Estimates for ideal, clean interfaces

compound & method & remark & work of separation [J/m²] \\
\hline
cubic Nb3Al2C(100) with a monoclinic Ta2Se3(10-1) overlayer & estimated r2SCAN+rVV10 & - & 1.57 \\
orthorhombic RuSb2(010) with a tetragonal Zr3Te(101) overlayer & estimated r2SCAN+rVV10 & this method failed a lab check: work of separation & 2.48 \\
cubic CaO(100) with a cubic NdCd(100) overlayer & estimated r2SCAN+rVV10 & this method failed a lab check: work of separation & 0.9 \\
trigonal SrMg2As2(0001) with a hexagonal NiSb(10-11) overlayer & estimated r2SCAN+rVV10 & this method failed a lab check: work of separation & 1.37 \\
orthorhombic Ca2Si(001) with a cubic LiTl(100) overlayer & estimated r2SCAN+rVV10 & this method failed a lab check: work of separation & 1.11 \\
P-3m1 Ta2C(10-10) on P63/mmc Ti(10-10) & estimated r2SCAN+rVV10 & - & 6.65 \\
cubic TiW(110) [bcc (110)] with a cubic YMg(100) overlayer & estimated r2SCAN+rVV10 & - & 2.7 \\
P-43m Cu3VSe4(110) on Pbam Bi2Al4O9(010) & estimated r2SCAN+rVV10 & - & 0.85 \\
tetragonal CuPN2(110) with a rhombohedral CsGeI3(11-20) overlayer & estimated r2SCAN+rVV10 & - & 0.41 \\
Fm-3m Pt(100) on Pnnm InS(100) & estimated r2SCAN+rVV10 & this method failed a lab check: work of separation & 1.82 \\
cubic Na3OCl(110) with a tetragonal ZrO2(100) overlayer & estimated r2SCAN+rVV10 & - & 1.71 \\
monoclinic As2Te3(001) with a tetragonal BaO2(001) overlayer & estimated r2SCAN+rVV10 & - & 0.5 \\
tetragonal BaS3(001) with a tetragonal Zr9S2(001) overlayer & estimated r2SCAN+rVV10 & this method failed a lab check: work of separation & 3.7 \\
NiAl(110) on a GaN(10−10) substrate & estimated r2SCAN+rVV10 & this method failed its lab check & 1.88 \\
Fd-3m LaPt2(111) on Fm-3m ThN(111) & estimated r2SCAN+rVV10 & - & 2.77 \\
I4/mmm TiAl3(001) on Fm-3m GdSb(100) & estimated r2SCAN+rVV10 & - & 2.18 \\